The following values are all machine-learning estimates of the named functional's results, rather than calculations or measurements. Some random noise has been added.

Based on ML-predicted HSE, the Eb (neutral defects, positive means attraction) for the hydrogen–oxygen complex (H_{Ge}–O_{i}) in zinc-blende SiGe (F-43m, No. 216, alloy in an ordered configuration) is estimated at about 2.56 eV.
In this work, the binding energy for neutral defects (positive means attraction) for the (F_i–V_Zr) defect complex in zircon (ZrSiO4) at the ML-predicted HSE level is about 3.38 eV.
For reference, the ML-predicted HSE binding energy E_b for neutral pair from neutral constituents (isolated defects minus complex) for S on O's site next to interstitial Pd in hexagonal La2O3 (P-3m1) is 0.4 eV.
Within the ML-predicted HSE approximation, the neutral-interstitial binding energy for a single molybdenum interstitial trapped by a dopant-vacancy complex of composition Se3V in germanium takes the value 1.9 eV.
